ML estimates for real and hypothetical materials

| Crystal | Space group | System | Theory | Result |
|---|---|---|---|---|
| tetragonal AlGaGeTe$_4$ | P4/nbm, tetragonal | at 300 kelvin | ML-r2SCAN+rVV10 | κ$_{lat}$ without phonon-isotope scattering 1.88 W m-1 K-1 |
| monoclinic Ag$_2$Mn$_9$Se$_8$Si$_3$ | Pc, monoclinic | temperature: 300 | ML-DFT (r2SCAN) | r2SCAN-BTE orientationally averaged lattice thermal conductivity at 300 K in the isotopically pure limit 0.57 W m-1 K-1 |
| tetragonal FTeY | P4/nmm, tetragonal | at 300 kelvin | ML-DFT (r2SCAN) | κ$_{lat}$ without phonon-isotope scattering 3.5 W m-1 K-1 |
| orthorhombic AlHg$_2$NaTe$_4$ | I222, orthorhombic | - | ML-DFT (r2SCAN) | r2SCAN-BTE orientationally averaged lattice thermal conductivity at 300 K in the isotopically pure limit 0.37 W m-1 K-1 |
| tetragonal Ba$_4$OPSb | I4mm, tetragonal | at 300 kelvin | ML-r2SCAN+rVV10 | κ$_{lat}$ without phonon-isotope scattering 0.99 W m-1 K-1 |
| orthorhombic NiO$_6$PbSe$_2$ | Cmc2$_1$, orthorhombic | at 300 kelvin | ML-r2SCAN+U | κ$_{lat}$ without phonon-isotope scattering 1.17 W m-1 K-1 |
| tetragonal Li$_2$SiF$_6$ (lithium fluorosilicate) | P4$_2$/mnm, tetragonal | at 300 kelvin | ML-DFT (r2SCAN) | κ$_{lat}$ without phonon-isotope scattering 4.7 W m-1 K-1 |
| monoclinic AgO$_6$Si$_2$Tl | C2/c, monoclinic | at 300 kelvin | ML-DFT (r2SCAN) | κ$_{lat}$ without phonon-isotope scattering 2.21 W m-1 K-1 |
| orthorhombic Ga$_2$O$_5$Si | Pnnm, orthorhombic | - | ML-DFT (r2SCAN) | r2SCAN-BTE orientationally averaged lattice thermal conductivity at 300 K in the isotopically pure limit 5.1 W m-1 K-1 |
| Sr3As3NbSi2O14 | P321 | at 300 K | ML-DFT (r2SCAN) | κ$_{lat}$ without phonon-isotope scattering 1.12 W m-1 K-1 |
| hexagonal Se$_3$TeW$_2$ | P6$_3$/mmc, hexagonal | - | ML-DFT (r2SCAN) | r2SCAN-BTE orientationally averaged lattice thermal conductivity at 300 K in the isotopically pure limit 24.4 W m-1 K-1 |
| monoclinic ClDyMoO$_4$ | C2/m, monoclinic | at 300 kelvin | ML-DFT (r2SCAN) | κ$_{lat}$ without phonon-isotope scattering 1.91 W m-1 K-1 |
| Y9Lu3O16F4 | C2/c | at 300 K | ML-DFT (r2SCAN) | κ$_{lat}$ without phonon-isotope scattering 4.1 W m-1 K-1 |
| OSe | Pnma | - | ML-r2SCAN+rVV10 | r2SCAN-BTE orientationally averaged lattice thermal conductivity at 300 K in the isotopically pure limit 2.74 W m-1 K-1 |
| Sc2Co4Hg3Te12 | Fd-3m | at 300 K | ML-DFT (r2SCAN) | κ$_{lat}$ without phonon-isotope scattering 1.37 W m-1 K-1 |
| tetragonal Ga$_2$S$_2$Te | I4$_1$md, tetragonal | at 300 kelvin | ML-r2SCAN+rVV10 | κ$_{lat}$ without phonon-isotope scattering 4.7 W m-1 K-1 |
| orthorhombic GeSn$_2$ | Pnna, orthorhombic | at 300 kelvin | ML-DFT (r2SCAN) | κ$_{lat}$ without phonon-isotope scattering 14.4 W m-1 K-1 |
| tetragonal BaCs$_2$Hf$_2$O$_6$ | I4/mmm, tetragonal | temperature: 300 | ML-DFT (r2SCAN) | r2SCAN-BTE orientationally averaged lattice thermal conductivity at 300 K in the isotopically pure limit 4.3 W m-1 K-1 |
| monoclinic Ag$_4$BeGa$_4$Hg$_3$Se$_{12}$ | Cm, monoclinic | - | ML-r2SCAN+rVV10 | r2SCAN-BTE orientationally averaged lattice thermal conductivity at 300 K in the isotopically pure limit 0.41 W m-1 K-1 |
| trigonal O$_6$SnTeZn | P-31c, trigonal | at 300 kelvin | ML-DFT (r2SCAN) | κ$_{lat}$ without phonon-isotope scattering 5.5 W m-1 K-1 |
| monoclinic CdMg$_2$S$_6$Zn$_3$ | P2$_1$/c, monoclinic | at 300 kelvin | ML-DFT (r2SCAN) | κ$_{lat}$ without phonon-isotope scattering 5.8 W m-1 K-1 |
| orthorhombic Na$_2$WO$_4$ (disodium tungstate) | Fddd, orthorhombic | temperature: 300 | ML-DFT (r2SCAN) | r2SCAN-BTE orientationally averaged lattice thermal conductivity at 300 K in the isotopically pure limit 1.49 W m-1 K-1 |
| monoclinic Au$_2$Ca$_2$HfS$_5$ | C2/m, monoclinic | at 300 kelvin | ML-DFT (r2SCAN) | κ$_{lat}$ without phonon-isotope scattering 1.33 W m-1 K-1 |
| trigonal GeO$_4$Se | P3$_1$21, trigonal | - | ML-DFT (r2SCAN) | r2SCAN-BTE orientationally averaged lattice thermal conductivity at 300 K in the isotopically pure limit 2.42 W m-1 K-1 |